Approximate values from a learned model for known or invented materials:

[ML-LDA] tetragonal Cu3NiIr2Pd3Pt (I-42m): estimated energy gap = 0.00 eV
[ML-r2SCAN+rVV10] cubic Cs3SO4Cl (P-43m): estimated energy gap = 5.18 eV
[ML-r²SCAN] Sr2NiPdRh2N2 (Pccm): estimated energy gap = 0.00 eV
[ML-r2SCAN+rVV10] SnCCl8 (Cm): estimated energy gap = 3.02 eV
[ML-r²SCAN] Mn2CuBi2 (P-6m2): estimated energy gap = 0.00 eV
[ML-r²SCAN] tetragonal S4NbNi4P4 (I4/m): estimated energy gap = 0.00 eV
[ML-r²SCAN] ScTiAl6 (P4/mmm): estimated energy gap = 0.00 eV
[ML-r²SCAN] triclinic Sr2GaSbO5 (P-1): estimated energy gap = 3.13 eV